# Output of a DFT surrogate for known or invented materials

When ZrSe3 monolayer/Au(111) is calculated with ML-r2SCAN+rVV10, the unrelaxed work of adhesion is 0.87 J m⁻². When PdS2 monolayer/HfTe2 is calculated with ML-r2SCAN+rVV10, the unrelaxed work of adhesion is 0.26 J m⁻².